Neural-network predictions for real and hypothetical materials (not first-principles results)

Task: estimate the ML-DFT (r2SCAN) result for orthorhombic KAsH<sub>2</sub> [Pmmn].
Answer: predicted minimum direct band gap 2.14 eV

Task: estimate the ML-r²SCAN+rVV10 result for tetragonal ZnIn<sub>2</sub>SnAs<sub>4</sub> [I-42m] (at 300 K).
Answer: median velocity of the phonons responsible for heat conduction 2.22 km s⁻¹